Estimated by a model fitted to DFT

[surrogate r2SCAN+rVV10] Cu (001) on top of B2O3 (01−11) (trigonal boria structure) (remark: this method failed a lab check: a work of adhesion's change between two substrates): work of separation = 0.36 J/m²
[surrogate r2SCAN+rVV10] TaO2 (101) (P4_2/mnm)/LaNi2 (111) (Fd-3m) interface: work of separation = 1.8 J/m²
[surrogate r2SCAN+rVV10] WC (10-10) (P-6m2)/ZnSnAs2 (110) (I-42d) interface (remark: this method failed a lab check: work of separation): work of separation = 1.64 J/m²
[surrogate r2SCAN+rVV10] I4/mmm Pt2Si(101) on F-43m GaAs(111)B (remark: this method failed a lab check: work of separation): work of separation = 2.13 J/m²
[surrogate r2SCAN+rVV10] Sc3InN (100) (Pm-3m)/Cu15Si4 (100) (I-43d) interface: work of separation = 2.82 J/m²
[surrogate r2SCAN+rVV10] Rh (001) on top of MoSi-ended Mo3Si (001) (A15 structure) (remark: this method has passed no lab check, and failed one on pairs that react): work of separation = 5.08 J/m²
[surrogate r2SCAN+rVV10] Pt (111) (Fm-3m)/NbGe2 (0001) (P6_222) interface: work of separation = 4.7 J/m²
[surrogate r2SCAN+rVV10] Re (0001) on top of B-ended ScB2 (0001) (aluminium diboride structure) (remark: this method has passed no lab check, and failed one on pairs that react): work of separation = 6.16 J/m²
[surrogate r2SCAN+rVV10] Pt (100) (Fm-3m)/GaAs (100) (F-43m) interface (remark: this method failed a lab check: work of separation): work of separation = 3.73 J/m²
[surrogate r2SCAN+rVV10] I41/amd Mo2N(001) on P63mc CdSe(10-10) (remark: this method failed a lab check: work of separation): work of separation = 1.6 J/m²
[surrogate r2SCAN+rVV10] TiSe (10-10) (P6_3/mmc)/BaHI (001) (P4/nmm) interface (remark: this method failed a lab check: work of separation): work of separation = 0.19 J/m²
[surrogate r2SCAN+rVV10] MgTi2O5 (001) (Cmcm)/Mg2Sn (110) (Fm-3m) interface: work of separation = 1.36 J/m²
[surrogate r2SCAN+rVV10] Fm-3m ScS(100) on P4/mmm CuAu(001): work of separation = 1.71 J/m²
[surrogate r2SCAN+rVV10] LuS (100) (Fm-3m)/AlP (100) (F-43m) interface (remark: this method failed a lab check: work of separation): work of separation = 1.71 J/m²
[surrogate r2SCAN+rVV10] Hf2Si (211) (I4/mcm)/CaIn2P2 (0001) (P6_3/mmc) interface (remark: this method failed a lab check: work of separation): work of separation = 2.28 J/m²
[surrogate r2SCAN+rVV10] Ir2P (110) (Fm-3m)/InSb (100) (F-43m) interface (remark: this method failed a lab check: work of separation): work of separation = 1.96 J/m²